formula	theory	remark	E [GPa]
non-crystalline As22Te68S10	ML-r2SCAN+rVV10	a learned potential made the glass	18.8
non-crystalline 34.3Nb2O5·54ZrO2·11.7Y2O3	ML-r2SCAN+rVV10	a learned potential made the glass	104